ML-DFT (r2SCAN) gives Ca2TaTi2Nb2O9 in Pm a daylight transmission at 10 nm thickness of 51.6 %. ML-r²SCAN+rVV10 predicts that La2In6Sn3Bi7 in P4/mmm has a daylight transmission at 10 nm thickness of 14.7 %. ML-DFT (r2SCAN) predicts that SnPd₂SrSi in No. 129 has a daylight transmission at 10 nm thickness of 42.8 %. ML-DFT (r2SCAN) gives TeMgNiCu in No. 6 a daylight transmission at 10 nm thickness of 34.1 %. ML-DFT (r2SCAN) gives ordered Ba₀.₅Sr₀.₅Sn in No. 38 a daylight transmission at 10 nm thickness of 27.0 %. ML-DFT (r2SCAN) predicts that IrGaNi₄Ti₂ in No. 164 has a daylight transmission at 10 nm thickness of 14.5 %. ML-DFT (r2SCAN) gives Au₁₀IrAg₅Co₂Mg₄ in No. 51 a daylight transmission at 10 nm thickness of 28.0 %. ML-DFT (r2SCAN) predicts that Ti₂YGeC in No. 123 has a daylight transmission at 10 nm thickness of 27.3 %. ML-DFT (r2SCAN) predicts that SrNiZn5 in P4/mmm has a daylight transmission at 10 nm thickness of 24.5 %. ML-DFT (r2SCAN) gives Tc₂YGe₂ in No. 139 a daylight transmission at 10 nm thickness of 27.7 %. ML-DFT (r2SCAN) predicts that AgSr₂N in No. 63 has a daylight transmission at 10 nm thickness of 36.0 %. ML-DFT (r2SCAN) predicts that Ti2Cr3Au in P4/mmm has a daylight transmission at 10 nm thickness of 19.9 %.